Estimates for ideal, clean interfaces

[ML-estimated r2SCAN+rVV10] Fm-3m Pt(111) on P-3m1 Ac2O3(0001) (remark: this method failed a lab check: work of separation): ideal work of separation = 2 J m-2
[ML-estimated r2SCAN+rVV10] Pnma Nb2C(100) on P6/mmm NbAu2(10-11): ideal work of separation = 3.57 J m-2
[ML-estimated r2SCAN+rVV10] Zn(0001) on C40-type TaSi₂(112̄1) (remark: this method has passed no lab check, and failed one on pairs that react): ideal work of separation = 2.16 J m-2
[ML-estimated r2SCAN+rVV10] hexagonal Nb₂AlC(0001) deposited on orthorhombic Pd₇Se₄(110): ideal work of separation = 4.17 J m-2
[ML-estimated r2SCAN+rVV10] Fm-3m Fe3Al(110) on Pm-3m YAg(110): ideal work of separation = 2.73 J m-2
[ML-estimated r2SCAN+rVV10] R-3m YOF(0001) on C2/m Y2Si2O7(110): ideal work of separation = 1.28 J m-2
[ML-estimated r2SCAN+rVV10] orthorhombic FeAs₂(001) deposited on trigonal Mg₃Nb₆O₁₁(0001): ideal work of separation = 1.44 J m-2
[ML-estimated r2SCAN+rVV10] tetragonal CoPt(100) deposited on orthorhombic NiSb₂(010): ideal work of separation = 2.63 J m-2
[ML-estimated r2SCAN+rVV10] orthorhombic Si₂N₂O(100) deposited on tetragonal CaGeN₂(110): ideal work of separation = 2.03 J m-2
[ML-estimated r2SCAN+rVV10] TiAl(101) on thortveitite-type Sc₂Si₂O₇(110) (remark: this method failed a lab check: a work of adhesion's change between two substrates): ideal work of separation = 1.31 J m-2
[ML-estimated r2SCAN+rVV10] orthorhombic AuSn₄(010) deposited on cubic V₃Ge(100): ideal work of separation = 2.48 J m-2
[ML-estimated r2SCAN+rVV10] CuAu(101) on SiO2(110) (rutile structure) (remark: this method failed a lab check: a work of adhesion's change between two substrates): ideal work of separation = 0.7 J m-2
[ML-estimated r2SCAN+rVV10] I4/mmm NbPd3(001) on Fm-3m Rh(111): ideal work of separation = 5.42 J m-2
[ML-estimated r2SCAN+rVV10] monoclinic Co₂Al₉(101) deposited on hexagonal Ba₄Ta₂O₉(0001) (remark: this method failed a lab check: work of separation): ideal work of separation = 1.47 J m-2
[ML-estimated r2SCAN+rVV10] hexagonal TaB₂(0001) deposited on rhombohedral KNdS₂(0001) (remark: this method failed a lab check: work of separation): ideal work of separation = 0.65 J m-2
[ML-estimated r2SCAN+rVV10] orthorhombic Bi₂Al₄O₉(010) deposited on cubic CaF₂(110): ideal work of separation = 0.46 J m-2
[ML-estimated r2SCAN+rVV10] Fm-3m Pb(100) on I41/a BaMoO4(001) (remark: this method failed a lab check: work of separation): ideal work of separation = 0.33 J m-2
[ML-estimated r2SCAN+rVV10] tetragonal MoO₂(101) deposited on hexagonal LaCu₂(101̄0): ideal work of separation = 3.01 J m-2
[ML-estimated r2SCAN+rVV10] cubic TbZn(110) deposited on orthorhombic Pd₃Te₂(110): ideal work of separation = 2.74 J m-2
[ML-estimated r2SCAN+rVV10] hexagonal Hf₅Al₃N(101̄0) deposited on cubic ScPt(110): ideal work of separation = 3.31 J m-2
[ML-estimated r2SCAN+rVV10] hexagonal Nb₄AlC₃(0001) deposited on cubic Li₂S(110) (remark: this method failed a lab check: work of separation): ideal work of separation = 1.37 J m-2
[ML-estimated r2SCAN+rVV10] tetragonal Nb₅Se₄(100) deposited on orthorhombic ScAlN₂(110) [wurtzite (10-10)] (remark: this method failed a lab check: work of separation): ideal work of separation = 0.97 J m-2
[ML-estimated r2SCAN+rVV10] Os(0001) on O-ended PtCoO2(0001) (delafossite structure) (remark: this method has passed no lab check, and failed one on pairs that react): ideal work of separation = 3.31 J m-2
[ML-estimated r2SCAN+rVV10] cubic HoS(100) deposited on tetragonal Ba₂CaWO₆(001) (remark: this method failed a lab check: work of separation): ideal work of separation = 1.3 J m-2
[ML-estimated r2SCAN+rVV10] orthorhombic Ta₃S₂(010) deposited on orthorhombic Sc₂Se₃(001) (remark: this method failed a lab check: work of separation): ideal work of separation = 0.35 J m-2
[ML-estimated r2SCAN+rVV10] R3c Ag3AsS3(11-20) on I4/mmm Ca4As2O(101): ideal work of separation = 1.26 J m-2
[ML-estimated r2SCAN+rVV10] orthorhombic ZrGe(001) deposited on hexagonal Nb₂AlC(0001): ideal work of separation = 3.91 J m-2
[ML-estimated r2SCAN+rVV10] orthorhombic BaAg₂(011) deposited on cubic Au(111): ideal work of separation = 1.78 J m-2
[ML-estimated r2SCAN+rVV10] cubic V(100) deposited on hexagonal InN(101̄0) (remark: this method failed a lab check: work of separation): ideal work of separation = 3.41 J m-2
[ML-estimated r2SCAN+rVV10] P63/mmc WB2(10-12) on Fm-3m Ag(100): ideal work of separation = 2.6 J m-2
[ML-estimated r2SCAN+rVV10] trigonal Co₂AlSi₂(0001) deposited on cubic AlAs(110) (remark: this method failed a lab check: work of separation): ideal work of separation = 1.32 J m-2
[ML-estimated r2SCAN+rVV10] hexagonal MoC(112̄0) deposited on orthorhombic ScAlN₂(110) [wurtzite (10-10)] (remark: this method failed a lab check: work of separation): ideal work of separation = 3.53 J m-2